Machine-learning estimates, not calculations

compound	method	remark	work of separation W<sub>sep</sub> [J/m2]
monoclinic niobium pentoxide (100)/cubic zinc selenide (110) interface	ML-estimated r2SCAN+rVV10	-	0.45
α-Al(111)/cubic cesium hexachloroplatinate (111) interface	ML-estimated r2SCAN+rVV10	this method failed a lab check: work of separation	0.56
cubic calcium fluoride (111)/tetragonal Ag<sub>2</sub>BaGeS<sub>4</sub>(100) interface	ML-estimated r2SCAN+rVV10	-	0.46
P63/mmc Ta2AlC(0001) on R-3c IrF3(01-12)	ML-estimated r2SCAN+rVV10	this method failed a lab check: work of separation	3.38